Machine-learning estimates, not calculations

Calculations on vacancy-assisted diffusion of substitutional Mo on Zn sites in TeZn in F-43m, #216 (zinc-blende, charge state -2) with surrogate r2SCAN meta-GGA yield a migration barrier of 1.51 eV.